Surrogate-model predictions

ML-r2SCAN run on amorphous Ti76Cu24 (remark: a learned potential made the glass) finished: density = 5.4 g/cm^3
ML-r2SCAN+rVV10 run on amorphous Hf0.82Al0.18OxNy (N/(N+O) = 0.1) (remark: a learned potential made the glass) finished: density = 8.8 g/cm^3
ML-r2SCAN+rVV10 run on amorphous Al2O3-MgO-Ta2O5-SiO2 (34.1 mol% Al2O3, 14.1 mol% Ta2O5 and 10.4 mol% SiO2, balance MgO) (remark: a learned potential made the glass) finished: density = 4.5 g/cm^3
ML-r2SCAN run on amorphous Y0.1B0.9 (remark: a learned potential made the glass) finished: density = 4.6 g/cm^3
ML-r2SCAN run on amorphous Fe48B43Mo9 (remark: a learned potential made the glass) finished: density = 7.1 g/cm^3
ML-r2SCAN+rVV10 run on amorphous HfO2-ZrO2-Lu2O3-Ta2O5 (37.3 mol% ZrO2, 17.4 mol% Lu2O3 and 6.8 mol% Ta2O5, balance HfO2) (remark: a learned potential made the glass) finished: density = 8.1 g/cm^3
ML-r2SCAN+rVV10 run on amorphous Si58Zr30Mg12 oxynitride with 53% N (remark: a learned potential made the glass) finished: density = 3.8 g/cm^3
ML-r2SCAN+rVV10 run on amorphous Se69Ga17In14 (remark: a learned potential made the glass) finished: density = 4.9 g/cm^3
ML-r2SCAN+rVV10 run on amorphous S62Sb19B19 (remark: a learned potential made the glass) finished: density = 3.0 g/cm^3
ML-r2SCAN+rVV10 run on amorphous Ta0.91Mg0.09OxNy (N/(N+O) = 0.32) (remark: a learned potential made the glass) finished: density = 8.3 g/cm^3
ML-r2SCAN+rVV10 run on amorphous Fe53Nb47 oxynitride with 7% N (remark: a learned potential made the glass) finished: density = 4.9 g/cm^3
ML-r2SCAN+rVV10 run on amorphous Mg65Zr35 oxide (remark: a learned potential made the glass) finished: density = 4.1 g/cm^3
ML-r2SCAN+rVV10 run on amorphous Ga2O3-In2O3-ZnO-SnO2 (27.6 mol% Ga2O3, 21.6 mol% In2O3 and 19.4 mol% SnO2, balance ZnO) (remark: a learned potential made the glass) finished: density = 6.1 g/cm^3
ML-r2SCAN+rVV10 run on amorphous Sc84B16 oxynitride with 92% N (remark: a learned potential made the glass) finished: density = 3.6 g/cm^3
ML-r2SCAN+rVV10 run on amorphous WO3/Ga2O3-doped ZnO (11.6 mol% WO3 and 5.3 mol% Ga2O3) (remark: a learned potential made the glass) finished: density = 5.9 g/cm^3
ML-r2SCAN+rVV10 run on amorphous Si0.48Ba0.4Lu0.12OxNy (N/(N+O) = 0.14) (remark: a learned potential made the glass) finished: density = 4.7 g/cm^3
ML-r2SCAN+rVV10 run on amorphous Al2O3-ZrO2-SiO2-SrO (31.6 mol% Al2O3, 14.5 mol% SiO2 and 5.3 mol% SrO, balance ZrO2) (remark: a learned potential made the glass) finished: density = 4.1 g/cm^3
ML-r2SCAN+rVV10 run on amorphous Al71Y16Hf13 oxide (remark: a learned potential made the glass) finished: density = 4.6 g/cm^3
ML-r2SCAN+rVV10 run on amorphous Ta61Pb21Sn18 oxide (remark: a learned potential made the glass) finished: density = 7.6 g/cm^3
ML-r2SCAN+rVV10 run on amorphous HfO2-Lu2O3-La2O3-SiO2 (12 mol% Lu2O3, 8.4 mol% SiO2 and 7.8 mol% La2O3, balance HfO2) (remark: a learned potential made the glass) finished: density = 8.5 g/cm^3
ML-r2SCAN+rVV10 run on amorphous Ge51Te49 (remark: a learned potential made the glass) finished: density = 5.5 g/cm^3
ML-r2SCAN run on amorphous Cu84Fe16 (remark: a learned potential made the glass) finished: density = 8.7 g/cm^3
ML-r2SCAN run on amorphous Co44Mg28B15Si13 (remark: a learned potential made the glass) finished: density = 5.1 g/cm^3
ML-r2SCAN+rVV10 run on amorphous HfO2-SiO2-WO3 (35 mol% SiO2 and 23 mol% WO3, balance HfO2) (remark: a learned potential made the glass) finished: density = 5.7 g/cm^3
ML-r2SCAN+rVV10 run on amorphous Ge21Sb20In36Se23 (remark: a learned potential made the glass) finished: density = 5.9 g/cm^3
ML-r2SCAN+rVV10 run on amorphous Te55Se37Sb8 (remark: a learned potential made the glass) finished: density = 5.4 g/cm^3
ML-r2SCAN+rVV10 run on amorphous Ta2O5-GeO2-Al2O3 (41.3 mol% GeO2 and 15.9 mol% Al2O3, balance Ta2O5) (remark: a learned potential made the glass) finished: density = 6.0 g/cm^3
ML-r2SCAN+rVV10 run on amorphous Te36As35Se29 (remark: a learned potential made the glass) finished: density = 5.0 g/cm^3
ML-r2SCAN+rVV10 run on amorphous Si51B30Al19 oxide (remark: a learned potential made the glass) finished: density = 2.2 g/cm^3
ML-r2SCAN run on amorphous Fe36Hf27Co20Zr17 (remark: a learned potential made the glass) finished: density = 10.0 g/cm^3
ML-r2SCAN+rVV10 run on amorphous ZnO-Al2O3-Ga2O3-In2O3 (19.1 mol% Al2O3, 17.6 mol% Ga2O3 and 16 mol% In2O3, balance ZnO) (remark: a learned potential made the glass) finished: density = 5.2 g/cm^3
ML-r2SCAN+rVV10 run on amorphous Ti53Se21Ta17Al9 oxide (remark: a learned potential made the glass) finished: density = 4.7 g/cm^3